Surrogate-model predictions for real and hypothetical materials (not first-principles results):

## orthorhombic AlGaN2(010) [wurtzite (10-10)] with a cubic Ar(110) overlayer
ML-r²SCAN+rVV10 with HSE06 band edges results
valence band offset of Ar with respect to AlGaN2: -4.52 eV

## Pm-3m MgAu(111) on P21/m In6S7(001)
ML-r²SCAN+rVV10 with HSE06 band edges results
remark: this method failed a lab check
barrier height Φ_Bn: 0.08 eV